* rhombohedral HgSeBr2 (R3m): ML-r2SCAN+rVV10 electron effective mass 0.46 electron masses
* LiClO4 (Pnma): ML-r²SCAN (remark: without LO-TO splitting) highest zone-center phonon 1195 cm⁻¹
* tetragonal ordered Mg0.2Hg0.8S (I-4m2), interstitial H: an ML model of the study of a defect (r2SCAN+rVV10, against HSE06's band edges) (remark: further charges may be stable) defect's formation energy in mid-gap, under the growth that favours it 0.50 eV
* monoclinic Y2Ag3BiS6 (C2/m): ML-r²SCAN electronic permittivity 8.9